ML estimates (not first-principles results).

ML-r²SCAN+rVV10 run on InCa3As3 (Pnma, #62) finished: effective mass of holes = 0.48 m₀